1. Mg2Si in Fm-3m, Cu on Mg's site: ML-r²SCAN with HSE06 band edges (remark: further charges may be stable) (-1/0) CTL above the VBM 0.01 eV